Learned estimates of DFT results (not first-principles results):

BaMgAg2Au2 (P4mm) by ML-r²SCAN -> bulk modulus B 58 GPa
non-crystalline Ti0.66Ba0.34Ox by ML-r2SCAN+rVV10 (remark: a learned potential made the glass) -> Young's modulus E 74 GPa
MoO3 (100) on top of Sc2Te3 (001) by ML-r2SCAN+rVV10 (remark: this method failed a lab check) -> work of separation per unit area 0.52 J m⁻²
non-crystalline Ga–As–S (11 at.% Ga, 49 at.% As and 40 at.% S) by ML-r2SCAN+D3 (remark: a learned potential made the glass) -> ΔE_form -0.15 eV atom⁻¹
BiSnF5 (bismuth tin fluoride) (Pbca) by ML-HSE06 -> predicted bandgap 4.51 eV
Lu4Si3 (I-43d) by ML-r2SCAN+rVV10 -> formation energy per atom -0.81 eV atom⁻¹
SrMgMnTe3 (strontium magnesium manganese telluride) (Cmcm) by ML-HSE06 -> ε∞ 6.94
TiN (001) coating on KMgF3 (110) by ML-r2SCAN+rVV10 with HSE06 band edges -> barrier height ΦBn 1.99 eV
non-crystalline Nb0.51Ga0.49Ox by ML-r2SCAN+rVV10 (remark: a learned potential made the glass) -> Young's modulus E 76 GPa
Sr3Y2VAs6 (strontium yttrium vanadium arsenide) (C2/m) by ML-HSE06 -> predicted bandgap 0.00 eV
non-crystalline Si0.42Sc0.27Zr0.24Ti0.07Ox by ML-r²SCAN (remark: a learned potential made the glass) -> static dielectric constant 11.6
monolayer Bi2Se3 supported on CoSi2 (110) by ML-r2SCAN+rVV10 -> work per unit area to rigidly separate the interface 1.50 J m⁻²